ML-r2SCAN predicts that Y3Mg3Rh2Ir in P-62m, #189 has an unscreened free-electron (Drude) plasma energy of 3.2 eV.